Dy₂Al₂Au₃ in C2/m; ML-r²SCAN; elastic constant (C12): 77 GPa